Surrogate-model predictions

* AlN, substitutional Sb on the Al sublattice diffusing with a Al vacancy, q = -1, wurtzite: ML-predicted HSE06 migration barrier 3 eV
* Sc2O3 (Ia-3), diffusing Pd interstitials in the +2 charge state, bixbyite: estimated HSE06 kinetic barrier to long-range diffusion 1.88 eV
* Y2O3 (Ia-3), interstitial Na carrying total charge +1, bixbyite: ML-estimated HSE06 diffusion barrier 1.4 eV
* HfZrO4, diffusing Al interstitials with charge +1, ordered ferroelectric: ML-predicted r2SCAN migration enthalpy 1.99 eV